Bi (bismuth) (No. 166), dilute solid solution of scandium | ML-r2SCAN+rVV10 | ΔH$_{sol}$ (elemental solute reference) -0.10 eV
C (carbon) (No. 194), dilute solid solution of titanium | ML-r2SCAN+rVV10 | ΔH$_{sol}$ (elemental solute reference) 4.46 eV